Machine-learning estimates, not calculations

crystal & method & remark & result \\
\hline
Fm-3m HoTe(100) on Fd-3m ZnGa2O4(100) & ML-predicted r2SCAN+rVV10 & this method failed a lab check: work of separation & work of separation per unit area 2.32 J m-2 \\
ZrRu (100)/trinickel phosphide (101) & ML-predicted r2SCAN+rVV10 & - & work of separation per unit area 4.27 J m-2 \\
Ni(111) on CaSnO3(001) (orthorhombic perovskite structure) & ML-predicted r2SCAN+rVV10 & this method failed a lab check: a work of adhesion's change between two substrates & interface separation energy 2.12 J m-2 \\
VNi$_3$ (101)/cubic lead titanate (110) & ML-predicted r2SCAN+rVV10 & this method failed a lab check: work of separation & work of separation per unit area 2.99 J m-2 \\
ThGe (100)/Sr$_4$As$_2$O (001) & ML-predicted r2SCAN+rVV10 & this method failed a lab check: work of separation & work of separation per unit area 0.71 J m-2 \\
beryllium (0001)/ditungsten carbide (101) & ML-predicted r2SCAN+rVV10 & this method has passed no lab check, and failed one on pairs that react & interface separation energy 3.6 J m-2 \\
I4/mcm Ni2B(110) on Pnma SrGd2O4(001) & ML-predicted r2SCAN+rVV10 & this method failed a lab check: work of separation & work of separation per unit area 1.49 J m-2 \\
P63/mmc Nb2AlC(0001) on Cmce P(010) & ML-predicted r2SCAN+rVV10 & this method failed a lab check: work of separation & work of separation per unit area 3.05 J m-2 \\
YbPd (110)/hexagonal cadmium sulfide (11$\bar{2}$0) & ML-predicted r2SCAN+rVV10 & this method failed a lab check: work of separation & work of separation per unit area 1.51 J m-2 \\
HfGeTe$_4$ (010)/potassium hexafluorosilicate (110) & ML-predicted r2SCAN+rVV10 & - & work of separation per unit area 0.16 J m-2 \\
copper aluminum disulfide (110)/indium phosphide (110) & ML-predicted r2SCAN+rVV10 & - & work of separation per unit area 0.48 J m-2 \\
MgSe$_2$ (100)/barium hydride chloride (001) & ML-predicted r2SCAN+rVV10 & - & work of separation per unit area 0.54 J m-2 \\
copper(I) sulfide (100)/strontium cyanamide (01$\bar{1}$2) & ML-predicted r2SCAN+rVV10 & - & work of separation per unit area 0.56 J m-2 \\
Mo$_3$Al$_2$C (110)/V$_3$Sb (110) & ML-predicted r2SCAN+rVV10 & - & work of separation per unit area 5.45 J m-2 \\
magnesium (0001)/tantalum monoboride (111) & ML-predicted r2SCAN+rVV10 & this method has passed no lab check, and failed one on pairs that react & interface separation energy 2.54 J m-2 \\
Ti$_5$Se$_4$ (110)/ruthenium aluminide (100) & ML-predicted r2SCAN+rVV10 & - & work of separation per unit area 3.11 J m-2 \\